Sc5Rh4Ga2 [P-1]
functional: ML-DFT-r2SCAN
states at the Fermi level: 0.483 per eV per atom

SrCeF₆ [P2/c, #13]
functional: ML-r2SCAN shifted to the HSE06 gap
birefringence at long wavelengths: 0.051

Ni₂PtB [I4₁md, #109]
functional: ML-DFT-r2SCAN
reflectance (633 nm): 63.0 %

LuS₂ [P4/mmm, #123]
functional: ML-DFT-r2SCAN
lowest plasmon: 2.4 eV

Rb₇TlTc₄I₈Br₁₆ [C2/m, #12]
functional: ML-r2SCAN+rVV10
isochoric specific heat at 298 K: 0.248 J/(g K)

LaKS₂ [R3m, #160]
functional: ML-DFT-HSE06
predicted least direct gap: 3.74 eV

Ba₂V₆HClO₂₁ [P-1, #2]
functional: ML-r2SCAN shifted to the HSE06 gap
birefringence at 589 nm: 0.137

BaCaTiF₇ [P2₁/c, #14]
functional: ML-r2SCAN+U
isochoric specific heat at 298 K: 0.600 J/(g K)

Y₂PdCa₃Ga₂ [P3m1, #156]
functional: ML-DFT-r2SCAN
Debye temperature: 242 K

Na₄MnCl₆ [Cmcm, #63]
functional: ML-DFT-r2SCAN
electron mass (along c): 5.2 m_e

YAg₅F₈ [I-4m2, #119]
functional: ML-DFT-r2SCAN
strongest infrared line: 275 cm-1

Ti₂V₄P₄PtWN [P1, #1]
functional: ML-DFT-r2SCAN
net moment: 0.000 μB/atom